# Learned estimates of DFT results for materials that may not exist

ML-DFT-r2SCAN run on AlOs4B4 (I4_1/acd) finished: ΔHf = -0.20 eV per atom
ML-r2SCAN+rVV10 run on Sr2Sc4Nb2O11 (P42_12) finished: ΔHf = -3.41 eV per atom
ML-r2SCANh run on BaPbTi2S6 (I4mm) finished: high-frequency dielectric constant ε∞ = 8.9
ML-DFT-r2SCAN run on crystalline Ni3Ag on amorphous HfO2 (remark: a learned potential made the glass; this method failed a lab check) finished: effective work function (EWF) = 4.48 eV
ML-DFT-r2SCAN run on YPb3/AlGaN2 (0001) finished: specific interfacial energy = 0.56 J m⁻²
ML-DFT-r2SCAN run on CrZrTi2S6 (R3), single Cr ↔ Zr site swap, charge: 0 finished: energy required to interchange two atoms on nearby lattice sites = 0.25 eV
ML-DFT-r2SCAN run on BaAg(SeO4)2 (P-1), (0 0 1) facet finished: ionization energy = 7.29 eV
ML-DFT-r2SCAN run on KAgGeS3 (P222_1) finished: rigidity modulus = 12.5 GPa